{"compound": "La2MgTiO6", "space_group": "R-3", "method": "ML-r2SCAN meta-GGA", "remark": "without LO-TO splitting", "maximum zone-center phonon frequency (no LO-TO splitting) [cm-1]": 728}
{"compound": "C3H10SrCl2P2O4", "space_group": "P-1", "method": "ML-r2SCAN+rVV10", "valence-band hole effective mass [mₑ]": 8}
{"compound": "magnesium aluminum tin nitride (MgAl2SnN4)", "space_group": "I-4", "system": "(100) slab", "method": "ML-r2SCAN meta-GGA", "ionization energy [eV]": 4.9}
{"compound": "iron silicide (Fe8Si)", "space_group": "R-3", "system": "(0001) slab", "method": "ML-r2SCAN meta-GGA", "surface energy σ [J m⁻²]": 2.6}
{"compound": "GaBZnOx glass (Ga:B:Zn = 59:32:9)", "method": "ML-r2SCAN+rVV10", "remark": "a learned potential made the glass", "volumetric mass density [g/cm³]": 4.3}
{"compound": "intermetallic CuMg2", "space_group": "I4/mmm", "method": "ML-r2SCAN meta-GGA", "estimated band-gap energy [eV]": 0.0}
{"compound": "Re (0001) in contact with Sc2O3 (110)", "method": "ML-r2SCAN+rVV10 with HSE06 band edges", "n-type barrier height [eV]": 2.1}
{"compound": "intermetallic FePt9Ga2 (100)", "space_group": "P4/mmm", "method": "ML-r2SCAN meta-GGA", "surface energy σ [J m⁻²]": 2.0}